Formula, Symmetry, Functional, Shear modulus [GPa]
RuHf8Ge4Se8, R3m, ML-DFT (r2SCAN), 38.7